Formula; Symmetry; System; Method; Result
Sr2YIn3Po2O12; P1; -; ML-r2SCAN; strongest infrared line's intensity 2043 km/mol
Ba2AgIn3Sn4; P-4m2; -; ML-r2SCAN; wavelength (dip in reflectance) 593 nm
BaMo4ScN2; P-6m2; -; ML-r2SCAN; states at the Fermi level 0.504 per eV per atom
Ba3Ca4Zn8Sn3; I4mm; -; ML-r2SCAN; states at Fermi level 0.385 per eV per atom
Ni2HfZrS6; R3m; -; ML-r²SCAN+rVV10; elastic constant (C12) 48 GPa
TmS; Fm-3m; -; ML-r²SCAN+rVV10; mean sound speed 2.75 km/s
CeYHBr4Cl; C2/m; -; ML-r²SCAN+rVV10; hole mass (along c) 28.3 m_e
LiAgBr2; P3m1; -; ML-r²SCAN+rVV10 shifted to the HSE06 gap; refractive index at 589 nm (across c) 1.86
La12YAl3N6; Pmma; -; ML-r2SCAN; elastic constant (C33) 122 GPa
VWN3; Cmcm; -; ML-r2SCAN; absorption of a small sphere in water (700 to 1350 nm) 4.22 μm²/μm³
Nb2Ni; Fmmm; -; ML-r2SCAN; lowest plasma frequency 4.58 eV
AuAlO2; P6_3/mmc; calculated at 300 K; ML-r2SCAN; isochoric heat capacity 2.79 MJ/(m³ K)
HfTaCN; P4/mmm; -; ML-r2SCAN; daylight through a 10 nm film 55.4 %
YIn(BO3)2; R-3; calculated at 300 K; ML-r2SCAN; lattice thermal conductivity 10.1 W/(m K)
film of Si(110) [Fd-3m] on NiSi3P4(100) [I-42m]; -; -; ML-r²SCAN+rVV10 with HSE06 band edges; conduction offset (film less substrate) -0.03 eV
BaPtSi3; P2/m; -; ML-r2SCAN; absorption of a small sphere in water (400 to 700 nm) 15.8 μm²/μm³